Task: estimate the ML-r2SCAN result for a crystalline W₃ZrC₄/a-HfO₂ gate stack (remark: a learned potential made the glass; this method failed a lab check).
Answer: WF_eff 4.05 eV

Task: estimate the ML-r2SCAN result for a largely disordered Zr₃Ni/a-HfSiO₄ gate stack (remark: a learned potential made the glass; this method failed a lab check).
Answer: WF_eff 3.88 eV

Task: estimate the ML-r2SCAN result for an Al₃Mg/a-HfO₂ gate stack, with 2 interfacial O atoms per nm² (remark: a learned potential made the glass; this method failed a lab check).
Answer: WF_eff 3.44 eV

Q: What does ML-r2SCAN give for BeNb on amorphous SiO2 (remark: a learned potential made the glass; this method failed a lab check)?
A: The WF_eff is 3.94 eV.

Task: estimate the ML-r2SCAN result for a crystalline AuTiC₂/a-HfO₂ gate stack (remark: a learned potential made the glass; this method failed a lab check).
Answer: WF_eff 4.36 eV

Task: estimate the ML-r2SCAN result for a Nb₃Cd/a-HfO₂ gate stack (remark: a learned potential made the glass; this method failed a lab check).
Answer: WF_eff 3.71 eV

Task: estimate the ML-r2SCAN result for a Fe₃Zr/a-SiO₂ gate stack (remark: a learned potential made the glass; this method failed a lab check).
Answer: WF_eff 3.79 eV

Task: estimate the ML-r2SCAN result for AlCd on amorphous ZrO2 (remark: a learned potential made the glass; this method failed a lab check).
Answer: WF_eff 3.63 eV

Task: estimate the ML-r2SCAN result for a Co₃Th/a-ZrO₂ gate stack (remark: a learned potential made the glass; this method failed a lab check).
Answer: WF_eff 3.73 eV

Q: What does ML-r2SCAN give for an Al₃Cd/a-HfO₂ gate stack (remark: a learned potential made the glass; this method failed a lab check)?
A: The WF_eff is 3.43 eV.

Task: estimate the ML-r2SCAN result for a crystalline W₃AlN₄/a-HfO₂ gate stack, with 7 interfacial O atoms per nm² (remark: a learned potential made the glass; this method failed a lab check).
Answer: WF_eff 4.76 eV

Q: What does ML-r2SCAN give for a crystalline NiRh/a-ZrO₂ gate stack (remark: a learned potential made the glass; this method failed a lab check)?
A: The WF_eff is 4.72 eV.

Task: estimate the ML-r2SCAN result for crystalline WN on amorphous HfO2 (remark: a learned potential made the glass; this method failed a lab check).
Answer: WF_eff 4.04 eV

Q: What does ML-r2SCAN give for crystalline HfSiC2 on amorphous Al2O3 with 7 O/nm² between them (remark: a learned potential made the glass; this method failed a lab check)?
A: The WF_eff is 4.28 eV.

Q: What does ML-r2SCAN give for a Ti₃Be/a-ZrO₂ gate stack, with 4.5 interfacial O atoms per nm² (remark: a learned potential made the glass; this method failed a lab check)?
A: The WF_eff is 3.66 eV.

Task: estimate the ML-r2SCAN result for Tl on amorphous HfO2 (remark: a learned potential made the glass; this method failed a lab check).
Answer: WF_eff 3.83 eV

Task: estimate the ML-r2SCAN result for a crystalline Sb₃Ta/a-ZrO₂ gate stack (remark: a learned potential made the glass; this method failed a lab check).
Answer: WF_eff 4.36 eV

Q: What does ML-r2SCAN give for a crystalline Hf₃VC₄/a-ZrO₂ gate stack, with 4.5 interfacial O atoms per nm² (remark: a learned potential made the glass; this method failed a lab check)?
A: The WF_eff is 3.54 eV.

Q: What does ML-r2SCAN give for a NbBi/a-HfO₂ gate stack (remark: a learned potential made the glass; this method failed a lab check)?
A: The WF_eff is 4.27 eV.

Task: estimate the ML-r2SCAN result for a crystalline TiZrC₂/a-HfSiO₄ gate stack, with 4.5 interfacial O atoms per nm² (remark: a learned potential made the glass; this method failed a lab check).
Answer: WF_eff 3.82 eV

Q: What does ML-r2SCAN give for a Pd₃Al/a-SiO₂ gate stack (remark: a learned potential made the glass; this method failed a lab check)?
A: The WF_eff is 4.51 eV.

Task: estimate the ML-r2SCAN result for crystalline Ta3V on amorphous HfO2 (remark: a learned potential made the glass; this method failed a lab check).
Answer: WF_eff 3.80 eV

Task: estimate the ML-r2SCAN result for AgTc on amorphous ZrO2 with 4.5 O/nm² between them (remark: a learned potential made the glass; this method failed a lab check).
Answer: WF_eff 4.80 eV

Task: estimate the ML-r2SCAN result for a Cd₃Os/a-ZrO₂ gate stack (remark: a learned potential made the glass; this method failed a lab check).
Answer: WF_eff 3.87 eV